Surrogate-model predictions

crystal  functional  remark  interfacial work of separation [J m-2]
C2/m Nb6C5(11-1) on P63/mmc Ti(10-10)  ML-estimated r²SCAN+rVV10  -  5.3
Ru2Si (010)/Dy2O3 (110) stack  ML-estimated r²SCAN+rVV10  this method failed a lab check: work of separation  1.6
Cmcm SrSn(111) on I-42d CuAlSe2(110)  ML-estimated r²SCAN+rVV10  this method failed a lab check: work of separation  1.1
PtSi (011)/IrSi (011) stack  ML-estimated r²SCAN+rVV10  -  3.7
Zr2Si (211)/SrZnF4 (101) stack  ML-estimated r²SCAN+rVV10  this method failed a lab check: work of separation  1.9
SrSn2As2 (0001)/CaCrO4 (100) stack  ML-estimated r²SCAN+rVV10  this method failed a lab check: work of separation  0.4
Ni3P (110)/TiRu (100) stack  ML-estimated r²SCAN+rVV10  -  4.6
Pm-3m ScAl3(100) on Fm-3m Ag(100)  ML-estimated r²SCAN+rVV10  -  2.6
TiB2 (10-12)/MnPt (110) stack  ML-estimated r²SCAN+rVV10  -  4
InN (11-20)/Ag3AsS3 (11-20) stack  ML-estimated r²SCAN+rVV10  -  1
Y2O3 (110)/YAlO3 (100) stack  ML-estimated r²SCAN+rVV10  -  1.9
KMgF3 (100)/CaSe (100) stack  ML-estimated r²SCAN+rVV10  -  0.5
SrMoO4 (101)/MgB4 (001) stack  ML-estimated r²SCAN+rVV10  -  0.8
RuAl (100)/NiMnSb (100) stack  ML-estimated r²SCAN+rVV10  -  5.3
Bi (01-12)/BaNiF6 (11-20) stack  ML-estimated r²SCAN+rVV10  this method failed a lab check: work of separation  0.9
Ba3TiS5 (001)/Ar (100) stack  ML-estimated r²SCAN+rVV10  -  0.1
RuO2 (100)/Cu2CdSnTe4 (001) stack  ML-estimated r²SCAN+rVV10  this method failed a lab check: work of separation  0.6
Hf2Si (001)/NaBr (100) stack  ML-estimated r²SCAN+rVV10  this method failed a lab check: work of separation  0.6
Fm-3m Ir2P(100) on Fm-3m Co2MnSi(211)  ML-estimated r²SCAN+rVV10  -  4.8
NbRu (110)/MoSe2 (0001) stack  ML-estimated r²SCAN+rVV10  this method failed a lab check: work of separation  1.4
ThS2 (001)/WS2 (0001) stack  ML-estimated r²SCAN+rVV10  -  0.4
SrSn (010)/Cu3TaSe4 (110) stack  ML-estimated r²SCAN+rVV10  this method failed a lab check: work of separation  1
HfN (100)/tetragonal YSi2 (001) stack  ML-estimated r²SCAN+rVV10  -  2
Pa-3 PdSb2(111) on R-3c Ti2O3(0001)  ML-estimated r²SCAN+rVV10  -  1.7